This document contains no calculations or measurements, only machine-learned estimates of what each named method would give. Some random noise has been added.

Within estimated DFT (r2SCAN), the interface segregation energy (referenced to the dopant inside the semiconductor, negative if the best interface site attracts it) for the Te-on-Si substitution located at the SiGe (110)/iridium monosilicide boundary (remark: an idealized interface) comes to -2.01 eV.
With exchange and correlation described by estimated r2SCAN+rVV10, the relaxed separation work (lower of the values for leaving the impurity on the film or on the substrate) for the interface between lanthanum (111) and hafnium carbide (001) (rock salt type) containing a sheet density of 1.3e15 C atoms per cm² (remark: this method has passed no lab check, and failed one on pairs that react) is 1.5 J m-2.
What does estimated DFT (r2SCAN) give for the interfacial dopant segregation energy of As substituting for Si in the interfacial region of V3Ge (relaxed from COD 1538974)/silicon (110) (remark: an idealized interface)? about -0.6 eV.
For oxygen-site phosphorus next to interstitial fluorine in cubic In2O3, the estimated hybrid DFT (HSE06) binding energy (positive if they attract) (between neutral defects) is 1.4 eV.
